Estimates for ideal, clean interfaces

According to ML-estimated r2SCAN+rVV10, LiPb(11-20) deposited on PbZrO3(100) (remark: this method failed a lab check: work of separation) has a work of separation of 0.6 J m-2.